{"formula": "film of MAX-phase Ti2AlN(0001) on orthorhombic As2O5(100)", "xc": "ML-r2SCAN+rVV10 with HSE06 band edges", "remark": "this method failed a lab check", "ΦBn [eV]": 0.10}
{"formula": "film of rhombohedral NiS(11-20) on trigonal CaMg2As2(10-11)", "xc": "ML-r2SCAN+rVV10 with HSE06 band edges", "remark": "this method failed a lab check", "ΦBn [eV]": 1.67}